Machine-learning estimates, not calculations

| formula | space group | case | theory | result |
|---|---|---|---|---|
| c-In2O3 | - | manganese interstitial defect neighboring nitrogen substituting for oxygen | surrogate HSE06 hybrid DFT | binding energy of the complex for neutral defects (isolated defects minus complex) 1.61 eV |
| InGaZnO4 | No. 10 | oxygen vacancy neighboring zirconium substituting for gallium, ordered alloy phase | estimated HSE06 hybrid DFT | binding energy of the complex for Zr_Ga^{•} + V_O^{×} -> (Zr_Ga–V_O)^{•} (isolated defects minus complex) -0.27 eV |
| baddeleyite (ZrO2) | - | sodium interstitial defect neighboring chlorine substituting for oxygen | estimated HSE06 hybrid DFT | binding energy of the complex for Cl_O^{•} + Na_i^{•} -> (Cl_O–Na_i)^{••} (isolated defects minus complex) 0.01 eV |
| cubic Y2O3 | No. 206 | zirconium substituting for yttrium neighboring scandium substituting for yttrium | ML-estimated HSE06 hybrid DFT | binding energy of the complex for Fermi level in the middle of the gap (isolated defects minus complex) 0.1 eV |